CaZnO2 [P3m1]; ML-r²SCAN; sub-gap reflectivity R 0.103
Mg$_{5}$Pt$_{2}$Y [Immm, orthorhombic]; ML-r²SCAN; ε″ (interband, 5 eV) 3.96
Co$_{4}$Rh$_{4}$Si [I4/mmm, tetragonal]; ML-r²SCAN; lightness (L*) 84.2
Cu$_{2}$MgSn$_{3}$ [C2/m, monoclinic]; ML-r²SCAN; reflectance at a wavelength of 633 nm 72.0 %
Mo4OsSi3 [I4/mcm]; ML-r²SCAN; max. atomic-sphere spin moment m$_{s}$ 0.49 Bohr magnetons
wurtzite-stannite Cu$_{2}$S$_{4}$SiZn; ML-r²SCAN; highest figure of merit for piezoelectric energy harvesting 0.45 GPa
TlPuO3 [Pm-3m]; ML-r²SCAN; cohesive energy 5.11 eV/atom
AuCuPd$_{3}$Sn$_{12}$Y$_{3}$ [P$\bar{1}$, triclinic]; ML-r²SCAN; stiffness matrix element C$_{13}$ 58 GPa
Ca$_{2}$FeGa$_{5}$Hf$_{3}$In [P1, triclinic]; ML-r²SCAN; Fermi-level density of states 0.427 per eV per atom
CaCuLuS$_{2}$Se [Cmcm, orthorhombic]; ML-HSE; predicted E$_{g}$ (direct) 2.29 eV
AlISe [Pca2$_{1}$, orthorhombic]; ML-HSE; predicted E$_{g}$ (direct) 3.78 eV
CuMg$_{4}$PdRa$_{2}$ [Amm2, orthorhombic]; ML-r²SCAN; energy width ΔE of the hyperbolic window 0.000 eV
Sr2LaSbO6 [P21/c]; ML-r²SCAN; stiffness matrix element C$_{12}$ 111 GPa
Cd$_{0.125}$Mg$_{0.875}$S–Al$_{0.9375}$Ga$_{0.0625}$As$_{0.3125}$Sb$_{0.6875}$ heterointerface grown on Ge(110); ML-HSE06 with spin–orbit coupling; predicted E$_{g}$(Al$_{0.9375}$Ga$_{0.0625}$As$_{0.3125}$Sb$_{0.6875}$) 0.84 eV
AsBi$_{2}$GaNi [Cm, monoclinic]; ML-r²SCAN; luminous transmittance of a 10 nm thick film 17.1 %
Ca2ScP6 [Pbam]; ML-r²SCAN; unscreened Drude ħω_p 2.29 eV